ML-r²SCAN predicts that Ca₂Zn₄Ga₃ intermetallic (space group P1̄) has a minimum unscreened plasma energy over polarizations of 4.15 eV.
ML-r²SCAN predicts that HfZrPd₂ intermetallic (space group Amm2) has a minimum unscreened plasma energy over polarizations of 3.27 eV.
ML-r²SCAN predicts that Fe₉Cu₄Si₃C₅ (space group Imma) has a minimum unscreened plasma energy over polarizations of 1.43 eV.
ML-r²SCAN gives Cr₂FeNi₉ intermetallic (space group P4/mmm) a minimum unscreened plasma energy over polarizations of 3.19 eV.